| formula | space group | system | functional | remark | result |
|---|---|---|---|---|---|
| trigonal AsInMg2Te2 | P3m1 | - | ML-HSE06 | - | estimated energy band gap 1.54 eV |
| NaBr(100) (Fm-3m) grown on Dy2O2Te(103) (I4/mmm) | - | - | ML-r2SCAN+rVV10 | this method failed a lab check | W_sep 0.63 J m-2 |
| gold containing dissolved boron at 800 kelvin | - | - | ML-r²SCAN | - | Gibbs free energy of grain boundary segregation -0.22 eV |
| tetragonal AuGaInZn2 | I4mm | - | ML-r²SCAN | - | ΔHf -0.11 eV per atom |
| CuMg2GaSe4 | I-4 | (101) surface | ML-r²SCAN | - | specific surface energy 0.54 J m-2 |
| monoclinic GaPoRbSiZn | C2 | - | ML-HSE06 | - | estimated energy band gap 0.55 eV |
| monoclinic Bi3CaN37Pt7 | Pc | - | ML-PBEsol | - | high-frequency relative permittivity 7.55 |
| Cu3Hf electrode on amorphous ZrO2 | - | - | ML-r²SCAN | a learned potential made the glass | unrelaxed work of adhesion 2.49 J m-2 |
| YCu2 on diamond(001) | - | - | ML-r²SCAN | - | γ_int 3.27 J m-2 |
| rhombohedral Al7Au3Tb | R-3c | - | ML-r²SCAN | 4f levels left out | estimated energy band gap 0.00 eV |
| amorphous Al0.8Y0.2O1.5 on single-layer WS2 | - | - | ML-r2SCAN with hybrid band edges | a learned potential made the glass; this method failed a lab check | conduction band offset (Al0.8Y0.2O1.5 minus WS2) 2.14 eV |
| cubic Na8P4Sn | Fd-3m | - | ML-r2SCANh | - | estimated energy band gap 1.49 eV |
| BaCaSn | P-62m | (30-32) surface | ML-r²SCAN | - | vacuum work function 2.51 eV |
| ZnO(11-20) (P63mc)/GeAsSe(001) (Pnna) heterointerface | - | - | ML-r2SCAN+rVV10 with HSE06 band edges | - | ΔEv (ZnO relative to GeAsSe) -0.26 eV |
| monoclinic Cs4Cu3F10 | C2 | - | ML-HSE06 | - | high-frequency relative permittivity 2.33 |
| Sn | I41/amd | dilute Al solute | ML-r²SCAN | - | enthalpy of solution from the pure element 0.38 eV |